monoclinic Sr2O2InIr3 (Cm) / ML-DFT-r2SCAN / compression modulus 115 GPa
monoclinic Be2Ge2As3P (C2), V_Ge / ML-DFT-HSE06 (remark: further charges may be stable) / trap level E_t − E_v (1+/0) 0.1 eV
BaSnS2 (P21/c), (100) surface, from the bulk band edges / ML-r2SCAN+rVV10 / ionization energy 5.5 eV
orthorhombic La4IrGe3 (Pmm2) / ML-DFT-r2SCAN / plasma frequency 2.4 eV
IrO2(110)/1L-antimonene / ML-r2SCAN+rVV10 / unrelaxed work of separation W_sep 2.4 J/m²
cubic CdTe(110)/cubic La2O3(110) heterointerface / ML-r2SCAN+rVV10 with HSE06 band edges / VBO (CdTe relative to La2O3) 1.2 eV
ScVPt2Sn2 (Pmn21) / ML-DFT-r2SCAN / conduction-band effective mass 1.9 m_0
junction between β-Al1.25In0.25Ga0.5O3 and β-(AlxGa1−x)2O3 (x = 0.625), strained to β-Al0.5Ga1.5O3 (010) / an ML model of a dielectric-dependent hybrid with spin–orbit coupling (remark: this method failed a lab check) / CBO (β-Al1.25Ga0.75O3 relative to β-Al1.25In0.25Ga0.5O3) 0.6 eV
YBS3O12 (C2/c), Zn on Y's site / ML-r2SCAN with HSE06 band edges (remark: further charges may be stable) / trap level E_t − E_v (0/1-) 2.0 eV
IrPtP4 (Pbca), temperature: 300 / ML-DFT-r2SCAN / isotope-pure κ_ph at T = 300 K, averaged over directions (BTE, r2SCAN) 44 W m⁻¹ K⁻¹
tetragonal Rh7C (I4/mmm) / ML-DFT-r2SCAN / intrinsic resistivity at 300 K 17 μΩ·cm
hexagonal Sc4SiN3 (P63/mmc), (10-10) surface plane / ML-DFT-r2SCAN / F adsorption energy (r2SCAN) -2.7 eV
orthorhombic SrRa2O3 (Immm) / ML-DFT-HSE06 / static dielectric constant ε_0 40
amorphous Si70W22Nb8 oxide / ML-r2SCAN+rVV10 (remark: a learned potential made the glass) / E-modulus 51 GPa
Ac2As4O9 (P-1) / ML-DFT-r2SCAN / valence-band hole effective mass 4 m_0
monoclinic BaAlTiN3 (P21) / ML-DFT-r2SCAN / isotope-pure κ_ph at T = 300 K, averaged over directions (BTE, r2SCAN) 11 W m⁻¹ K⁻¹
AgAlS2 (I-42d), Te on S's site / ML-DFT-HSE06 (remark: further charges may be stable) / trap level E_t − E_v (0/1-) 3.2 eV
hexagonal Tb3CuSnS7 (P63), N_S / ML-DFT-HSE06 (remark: further charges may be stable; 4f levels left out) / trap level E_t − E_v (0/1-) 0.8 eV
β-thallium triborate, Te_i / an ML model of the study of a defect (r2SCAN, against HSE06's band edges) (remark: further charges may be stable) / ΔH_f of the defect at E_F = E_VBM + E_g/2 in its most favorable growth limit 3.4 eV
amorphous Cu-Al-Si (30 at.% Al and 5 at.% Si, balance Cu) / ML-DFT-r2SCAN (remark: a learned potential made the glass) / formation energy -0.1 eV/atom
Au(001)–rock salt-type ScN(001) interface / ML-r2SCAN+rVV10 (remark: this method failed a lab check) / work of separation (WoS) 1.4 J/m²
trigonal gadolinium aluminum garnet (Gd3Al5O12) (P-3m1) / ML-DFT-r2SCAN / E_form -3.5 eV/atom
monoclinic AuAlSeS (Cc), Se_S, in the growth environment that most promotes this defect / ML-r2SCAN with HSE06 band edges (remark: further charges may be stable) / defect formation energy at mid-gap -0.1 eV
rhombohedral NaNi2TiO3(AsO4) (R-3), (0001) surface plane / ML-r2SCAN+U+rVV10 / ionization energy 5.6 eV